Surrogate-model predictions

Compound	Theory	Remark	Work of separation [J/m²]
bilayer Ta$_3$Ni$_8$	ML-r2SCAN+rVV10	this method failed a lab check	0.390
bilayer HfTiS$_4$	ML-r2SCAN+rVV10	this method failed a lab check	0.291
bilayer CuTe$_2$I	ML-r2SCAN+rVV10	this method failed a lab check	0.301
bilayer SnTe	ML-r2SCAN+rVV10	this method failed a lab check	0.387
bilayer ScPSe$_4$	ML-r2SCAN+rVV10	this method failed a lab check	0.249
bilayer MnCl$_2$	ML-r2SCAN+rVV10	this method failed a lab check	0.188
bilayer Mo$_6$CuSe$_6$	ML-r2SCAN+rVV10	this method failed a lab check	0.357
bilayer HfZrSe$_4$	ML-r2SCAN+rVV10	this method failed a lab check	0.285
bilayer NaRh$_2$Te$_4$	ML-r2SCAN+rVV10	this method failed a lab check	0.573
bilayer MnS	ML-r2SCAN+rVV10	this method failed a lab check	0.381
bilayer LiNH$_3$I	ML-r2SCAN+rVV10	this method failed a lab check	0.272
bilayer Ca2CuO2I2	ML-r2SCAN+rVV10	this method failed a lab check	0.254
bilayer FeTe$_3$	ML-r2SCAN+rVV10	this method failed a lab check	0.406
bilayer BiSe2O5(OH)	ML-r2SCAN+rVV10	this method failed a lab check	0.300
bilayer TaTeS$_3$	ML-r2SCAN+rVV10	this method failed a lab check	0.314
bilayer ScOBr	ML-r2SCAN+rVV10	this method failed a lab check	0.213
bilayer CrOBr	ML-r2SCAN+rVV10	this method failed a lab check	0.251
bilayer TiVS4	ML-r2SCAN+rVV10	this method failed a lab check	0.344
bilayer ZrSeS	ML-r2SCAN+rVV10	this method failed a lab check	0.278
bilayer ZrNbS4	ML-r2SCAN+rVV10	this method failed a lab check	0.328
bilayer KC$_3$H$_3$O$_3$	ML-r2SCAN+rVV10	this method failed a lab check	0.223
bilayer SbAsO$_4$	ML-r2SCAN+rVV10	this method failed a lab check	0.436
bilayer AlI$_3$ (space group 12)	ML-r2SCAN+rVV10	this method failed a lab check	0.166
bilayer VAgAs$_2$Se$_6$	ML-r2SCAN+rVV10	this method failed a lab check	0.306
bilayer PbLu2S4	ML-r2SCAN+rVV10	this method failed a lab check	0.372
bilayer BaPSe$_3$	ML-r2SCAN+rVV10	this method failed a lab check	0.252
bilayer PbAs$_2$Te$_4$	ML-r2SCAN+rVV10	this method failed a lab check	0.342
bilayer HgAs$_2$S$_4$	ML-r2SCAN+rVV10	this method failed a lab check	0.376
bilayer ThTiS$_4$	ML-r2SCAN+rVV10	this method failed a lab check	0.313
bilayer TlNi$_2$Te$_3$	ML-r2SCAN+rVV10	this method failed a lab check	0.491
bilayer OISe	ML-r2SCAN+rVV10	this method failed a lab check	0.276